Estimates for ideal, clean interfaces

Calculations on Cmcm TiSi$_2$(001)/Fm$\bar{3}$m Rh(110) with ML-estimated r²SCAN+rVV10 yield a work of separation of 4.9 J/m².